ML-r2SCAN+rVV10 gives Hf–Al–Zn–O glass (25.6 at.% Hf, 6.4 at.% Al, 3.6 at.% Zn and 64.4 at.% O) (remark: a learned potential made the glass) a Young's modulus of 148 GPa. ML-r2SCAN+rVV10 predicts that GeAsSe glass (atomic ratio Ge:As:Se = 31:43:26) (remark: a learned potential made the glass) has a Young's modulus of 33.0 GPa. ML-r2SCAN+rVV10 gives Ta–Ti–Si–O glass (11.9 at.% Ta, 9.7 at.% Ti, 9.7 at.% Si and 68.7 at.% O) (remark: a learned potential made the glass) a Young's modulus of 82 GPa. ML-r2SCAN+rVV10 predicts that YInSiSe glass (atomic ratio Y:In:Si:Se = 43:29:13:15) (remark: a learned potential made the glass) has a Young's modulus of 61 GPa. ML-r2SCAN+rVV10 predicts that Ta–Ba–Hf–O glass (19.8 at.% Ta, 7.5 at.% Ba, 5.2 at.% Hf and 67.5 at.% O) (remark: a learned potential made the glass) has a Young's modulus of 78 GPa. ML-r2SCAN+rVV10 predicts that TiSiSe glass (atomic ratio Ti:Si:Se = 89:5:6) (remark: a learned potential made the glass) has a Young's modulus of 100 GPa. ML-r2SCAN+rVV10 gives amorphous Ti40Si36Pd24 oxide (remark: a learned potential made the glass) a Young's modulus of 74 GPa. ML-r2SCAN+rVV10 gives TaCH glass (atomic ratio Ta:C:H = 35:56:9, 3.063 g/cc) (remark: a learned potential made the glass) a Young's modulus of 443 GPa. ML-r2SCAN+rVV10 predicts that HfGeSiS glass (atomic ratio Hf:Ge:Si:S = 9:28:19:44) (remark: a learned potential made the glass) has a Young's modulus of 40.5 GPa. ML-r2SCAN+rVV10 predicts that In–Ga–Al–O glass (28.4 at.% In, 7.6 at.% Ga, 4 at.% Al and 60 at.% O) (remark: a learned potential made the glass) has a Young's modulus of 111 GPa. ML-r2SCAN+rVV10 predicts that Sn–Ga–Si–O glass (14.2 at.% Sn, 13.1 at.% Ga, 8.2 at.% Si and 64.5 at.% O) (remark: a learned potential made the glass) has a Young's modulus of 105 GPa. ML-r2SCAN+rVV10 gives WCO glass (atomic ratio W:C:O = 39:51:10, 2.712 g/cc) (remark: a learned potential made the glass) a Young's modulus of 371 GPa. ML-r2SCAN+rVV10 predicts that Al–Ga–O–N glass (23.4 at.% Al, 19.1 at.% Ga, 44.8 at.% O and 12.6 at.% N) (remark: a learned potential made the glass) has a Young's modulus of 149 GPa. ML-DFT-r2SCAN gives FeCoGeB glass (atomic ratio Fe:Co:Ge:B = 53:13:10:24) (remark: a learned potential made the glass; the modulus is about 15% above a fully relaxed glass's) a Young's modulus of 169 GPa. ML-DFT-r2SCAN predicts that TiNiTa glass (atomic ratio Ti:Ni:Ta = 68:19:13) (remark: a learned potential made the glass; the modulus is about 15% above a fully relaxed glass's) has a Young's modulus of 97 GPa. ML-DFT-r2SCAN predicts that CoScB glass (atomic ratio Co:Sc:B = 80:3:17) (remark: a learned potential made the glass; the modulus is about 15% above a fully relaxed glass's) has a Young's modulus of 167 GPa. ML-r2SCAN+rVV10 predicts that GeTeSeS glass (atomic ratio Ge:Te:Se:S = 28:23:7:42) (remark: a learned potential made the glass) has a Young's modulus of 17.0 GPa. ML-r2SCAN+rVV10 predicts that SiC2.125 glass (2.475 g/cc) (remark: a learned potential made the glass) has a Young's modulus of 212 GPa. ML-r2SCAN+rVV10 gives BaMoH glass (atomic ratio Ba:Mo:H = 62:31:7, 2.512 g/cc) (remark: a learned potential made the glass) a Young's modulus of 32.6 GPa. ML-DFT-r2SCAN predicts that ZnLaCo glass (atomic ratio Zn:La:Co = 59:24:17) (remark: a learned potential made the glass; the modulus is about 15% above a fully relaxed glass's) has a Young's modulus of 55 GPa. ML-r2SCAN+rVV10 predicts that GaGeSbTe glass (atomic ratio Ga:Ge:Sb:Te = 28:9:26:37) (remark: a learned potential made the glass) has a Young's modulus of 35.8 GPa. ML-r2SCAN+rVV10 predicts that amorphous Ge17Sb11S56Te16 (remark: a learned potential made the glass) has a Young's modulus of 16.7 GPa. ML-DFT-r2SCAN gives ZrMgSi glass (atomic ratio Zr:Mg:Si = 31:15:54) (remark: a learned potential made the glass; the modulus is about 15% above a fully relaxed glass's) a Young's modulus of 119 GPa. ML-r2SCAN+rVV10 gives NbInAsSe glass (atomic ratio Nb:In:As:Se = 31:23:15:31) (remark: a learned potential made the glass) a Young's modulus of 52.7 GPa. ML-r2SCAN+rVV10 predicts that Hf–Si–Al–O–N glass (25.8 at.% Hf, 9 at.% Si, 4.3 at.% Al, 30.4 at.% O and 30.4 at.% N) (remark: a learned potential made the glass) has a Young's modulus of 161 GPa. ML-r2SCAN+rVV10 predicts that amorphous Si63B37 oxynitride with 49% N (remark: a learned potential made the glass) has a Young's modulus of 121 GPa. ML-r2SCAN+rVV10 predicts that SiN0.515 glass (2.586 g/cc) (remark: a learned potential made the glass) has a Young's modulus of 165 GPa. ML-DFT-r2SCAN gives amorphous Ni37Fe53Hf10 (remark: a learned potential made the glass; the modulus is about 15% above a fully relaxed glass's) a Young's modulus of 135 GPa. ML-DFT-r2SCAN gives FeYP glass (atomic ratio Fe:Y:P = 44:42:14) (remark: a learned potential made the glass; the modulus is about 15% above a fully relaxed glass's) a Young's modulus of 69 GPa. ML-r2SCAN+rVV10 predicts that amorphous Ag36Nb29Mg24Se11 (remark: a learned potential made the glass) has a Young's modulus of 69 GPa. ML-r2SCAN+rVV10 gives Si–B–Ge–O glass (17.4 at.% Si, 8.7 at.% B, 8.7 at.% Ge and 65.2 at.% O) (remark: a learned potential made the glass) a Young's modulus of 47.9 GPa. ML-r2SCAN+rVV10 gives SiTeH glass (atomic ratio Si:Te:H = 6:37:57, 1.976 g/cc) (remark: a learned potential made the glass) a Young's modulus of 31.3 GPa.